Surrogate-model predictions

When Cmcm Fe3Al2Si4(010) on P-3m1 ZrTe2(0001) is calculated with ML-predicted r2SCAN+rVV10, the W_sep is 0.9 J/m2.
We ran ML-predicted r2SCAN+rVV10 on a BaAg5(11-21) [P6/mmm]/RbI(100) [Fm-3m] stack (remark: this method failed a lab check: work of separation) and found that its W_sep is 0.43 J/m2.
We ran ML-predicted r2SCAN+rVV10 on a TiRe(111) [Pm-3m]/KF(100) [Fm-3m] stack (remark: this method failed a lab check: work of separation) and found that its W_sep is 0.78 J/m2.
When an AlTi4N3(0001) [P63/mmc]/Pd4S(110) [P-421c] stack is calculated with ML-predicted r2SCAN+rVV10, the W_sep is 4.99 J/m2.